ML-r²SCAN+D3 gives glassy gallium-silicon-tellurium-selenium (5 at.% Ga, 3 at.% Si, 14 at.% Te and 78 at.% Se) (remark: a learned potential made the glass) a formation energy of 0.0 eV/atom.

ML-r2SCAN gives the (011) facet of Sr5GeP2 (P21/c) a surface energy of 0.6 J/m2.

ML-HSE06 predicts that the (310) surface of Ba4B2OP4 (Cmce) (from the bulk band edges) has an ionization energy of 3.7 eV.

ML-r2SCAN predicts that Ta4GaP (P4/mcc) has a shear modulus of 121 GPa.

ML-r2SCAN predicts that P7Al (Fm-3m) has a predicted band gap of 0.0 eV.

ML-r²SCAN with HSE06's shift gives glassy barium-arsenic-selenium-sulfur (13 at.% Ba, 12 at.% As, 38 at.% Se and 37 at.% S) (remark: a learned potential made the glass; this method failed a lab check) a predicted Tauc gap of 1.9 eV.

ML-r2SCAN gives the (0001) surface of KY2CoO2 (P-3m1) a surface energy of 0.4 J/m2.

ML-r²SCAN+rVV10 gives glassy Si23Al16B2.1O30.6N28.3 (remark: a learned potential made the glass) a formation energy of -2.1 eV/atom.

ML-r²SCAN+rVV10 with HSE06 band edges gives Li_{Cd} in Ag2CdGeTeSe3 (Cm) (at the chemical potential limit most favorable to the defect) (remark: further charges may be stable) a formation energy with Fermi level in mid gap of 0.2 eV.

ML-r2SCAN predicts that the (212) facet of DyMg2Rh3 (P4/mmm) has an adsorption energy of F by r2SCAN of -2.0 eV.

ML-r²SCAN+rVV10 predicts that 2L-Sb2SSe2 (remark: this method failed a lab check) has a work of separation of 0.30 J/m².

ML-r²SCAN+rVV10 gives the (10-3) facet of BaSrPH (P21/c) a surface energy of 0.6 J/m2.

ML-r²SCAN+rVV10 with HSE06 band edges gives Te vacancy in MgZn3Te4 (P-43m) (in the growth that favours it most) (remark: further charges may be stable) a formation energy with Fermi level in mid gap of 2.6 eV.

ML-r2SCAN gives Ni3PdP2 (P-31m) a mean linear thermal expansion at 300 K of 13 ppm/K.

ML-r²SCAN+rVV10 with HSE06 band edges gives P63/mmc Ru(10-10) on Cmcm InPO4(112) (remark: this method failed a lab check) an electron barrier of 1.3 eV.

ML-r²SCAN+rVV10 with HSE06 band edges predicts that SrBi2O4(100) with a Bi2Al4O9(100) overlayer has a valence offset (film less substrate) of -0.1 eV.

ML-r2SCAN gives the (010) facet of SnW2O8 (P2/c) an ionization energy of 8.9 eV.

an ML model of the study of adsorption in HSE06 (starting from r²SCAN's structures) gives the (111) facet of Sc2RuB6 (Pbam) an adsorption energy of OH by HSE06 of -1.7 eV.

ML-r2SCAN gives Zr2Pt5B2 (P-1) a plasma frequency of 3.2 eV.

ML-r2SCAN gives amorphous hafnium silicate with a crystalline Ti3HfN4 overlayer, with 7 interfacial O atoms per nm² (remark: a learned potential made the glass) a unrelaxed work of separation of 3.3 J/m².

ML-r2SCAN predicts that Na13Pb2 (P-3m1) has a predicted band gap of 0.0 eV.

ML-r2SCAN gives Lu3Cr2Al3O12 (Ia-3d) a static permittivity of 12.

ML-r²SCAN+rVV10 with HSE06 band edges predicts that a film of gallium(111) on AlGaAs2(100) [zincblende (110)] (remark: this method failed a lab check) has an electron barrier of 1.1 eV.

ML-r²SCAN+rVV10 with HSE06 band edges predicts that gallium phosphide (111)B with a CaCd2P2(0001) overlayer has a valence offset (film less substrate) of 0.1 eV.

ML-r²SCAN+rVV10 with HSE06 band edges predicts that the arsenic(0001)/ML titanium trisulfide contact (remark: this method failed a lab check) has an electron barrier of 0.3 eV.

ML-r²SCAN+rVV10 predicts that ZnGe7Te8 (R3m) (temperature: 300) has a mean lattice thermal conductivity with one isotope of each element at 300 K by the Boltzmann equation in r2SCAN of 1.9 W/(m K).

ML-r2SCAN gives the (11-20) facet of Y2RhZn3 (R-3m) a work function of 3.7 eV.

ML-HSE06 predicts that FrNaGeF6 (Pnma) has an electronic permittivity of 2.0.

ML-r²SCAN+U gives the (11-20) facet of CoFeO2 (R-3m) (from the bulk band edges) an ionization energy of 4.4 eV.

ML-r2SCAN gives Mg8OsAg2 (Immm) a plasma frequency of 4.4 eV.

ML-r2SCAN predicts that V_{O}[0] in Hf3SnO7 (Pca21) (O-rich limit) has a defect formation energy of 5.6 eV.

an ML model of the study of a defect (r²SCAN+rVV10, against HSE06's band edges) gives H_{i} in GaSb3Se6 (Cmc21) (remark: further charges may be stable) a defect's formation energy in mid-gap, under the growth that favours it of 1.2 eV.